Surrogate-model predictions for real and hypothetical materials.

Calculations on TaIrGaAl (F-43m) with ML-r2SCAN meta-GGA yield a Drude plasma frequency of 1.84 eV. With ML-r2SCAN meta-GGA, we obtain for Co2PdGa4 (I4/mmm) a Drude plasma frequency of 4.21 eV. Calculations on Sc4HfZn5 (P4/mmm) with ML-r2SCAN meta-GGA yield a Drude plasma frequency of 3.48 eV. Calculations on Sc6Au5 (Immm) with ML-r2SCAN meta-GGA yield a Drude plasma frequency of 3.21 eV. With ML-r2SCAN meta-GGA, we obtain for La2ScNi2BN2 (P-3m1) a Drude plasma frequency of 3.53 eV. With ML-r2SCAN meta-GGA, we obtain for Ti25Mo5N29 (P4) a Drude plasma frequency of 4.13 eV. With ML-r2SCAN meta-GGA, we obtain for Tb3Mn4In3Si2Ir5 (I4/m) a Drude plasma frequency of 1.93 eV. With ML-r2SCAN meta-GGA, we obtain for ScCu2Zn (Fm-3m) a Drude plasma frequency of 5.69 eV. With ML-r2SCAN meta-GGA, we obtain for In12Ga3W (Pmmm) a Drude plasma frequency of 4.75 eV. With ML-r2SCAN meta-GGA, we obtain for Li3ScBi2 (P-3m1) a Drude plasma frequency of 0.95 eV. With ML-r2SCAN meta-GGA, we obtain for BaAuIn (I4/m) a Drude plasma frequency of 2.49 eV. With ML-r2SCAN meta-GGA, we obtain for TiVWAg (F-43m) a Drude plasma frequency of 3.60 eV. With ML-r2SCAN meta-GGA, we obtain for Yb2Mg2Al7In8 (P63/mcm) a Drude plasma frequency of 4.20 eV. With ML-r2SCAN meta-GGA, we obtain for ZrTi2V2GaMo (P2/m) a Drude plasma frequency of 2.25 eV. With ML-r2SCAN meta-GGA, we obtain for Fe2Ni5GeIr4Pd (P-6m2) a Drude plasma frequency of 3.51 eV. Calculations on LaZn2Ir2 (P4/nmm) with ML-r2SCAN meta-GGA yield a Drude plasma frequency of 3.57 eV. Calculations on PAuBi3 (P2_1/m) with ML-r²SCAN+rVV10 yield a Drude plasma frequency of 3.90 eV. Calculations on AgZrTe3 (P2_1/m) with ML-r²SCAN+rVV10 yield a Drude plasma frequency of 2.33 eV. With ML-r2SCAN meta-GGA, we obtain for Pd3Au2 (P2_1/m) a Drude plasma frequency of 4.62 eV. Calculations on CuZrSnTe4 (Imma) with ML-r2SCAN meta-GGA yield a Drude plasma frequency of 2.37 eV. With ML-r²SCAN+rVV10, we obtain for MoSb2Te (P1) a Drude plasma frequency of 1.31 eV. Calculations on VNiPd2PtAu (Fmm2) with ML-r2SCAN meta-GGA yield a Drude plasma frequency of 3.25 eV. With ML-r2SCAN meta-GGA, we obtain for Ag6ZnSb (P4/mmm) a Drude plasma frequency of 6.34 eV. Calculations on La6InGa2 (P4/mmm) with ML-r2SCAN meta-GGA yield a Drude plasma frequency of 2.53 eV.